Surrogate-model predictions

{"compound": "3C-carborundum", "system": "complex of C-site Lu and C-site O", "method": "ML-estimated HSE06", "binding energy E_b for Lu_C[+1] + O_C[+2] ⇌ (Lu_C-O_C)[+3] (positive = bound) [eV]": 0.43}
{"compound": "ferroelectric orthorhombic hafnium(IV) oxide", "system": "complex of Hf-site Fe and Co in an interstitial position", "method": "ML-estimated HSE06", "binding energy E_b for neutral pair from neutral constituents (positive = bound) [eV]": 4.13}